Estimates, from a fitted model

Columns: ML-estimated melting point [K]; ML-estimated mean atomic volume [Å³]
LuMn: 1500 20.7
La7Ni4Sn13: 1400 25.1
Ho2CCl2: 1500 21.7
CrBiI3Cl3: 700 32.5
ZrI6O23: 690 15.00
TmCu2P2 (I4/mmm): 1600 15.83
Pt2Zn: 1600 14.64
TbScS3: 1700 21.0
TbPdGa2: 1500 18.42
V2SeO4: 1100 13.47
Cs3Bi1.87Sb0.13Cl9: 930 33.5
Fe2O2S (P-3m1): 1300 13.04
Ti0.22V0.78: 1800 14.60
Pd2Sn: 1400 16.38
Eu26Co8Ga9: 850 29.1
Rb3GdBr6: 980 39.2